Estimates for ideal, clean interfaces

surrogate r2SCAN+rVV10 gives a film of CsCl-type TbZn(111) on hexagonal TaSi2(0001) a W_sep of 3.28 J/m^2.

surrogate r2SCAN+rVV10 gives a film of rhombohedral Y2C(10-14) on 1T-PtTe2(0001) a W_sep of 1.66 J/m^2.

surrogate r2SCAN+rVV10 predicts that a film of tetragonal KrF2(101) on rhombohedral SbI3(01-12) has a W_sep of 0.41 J/m^2.

surrogate r2SCAN+rVV10 gives Fm-3m Ir(100) on P-43m Cu3TaSe4(100) (remark: this method failed a lab check: work of separation) a W_sep of 1.59 J/m^2.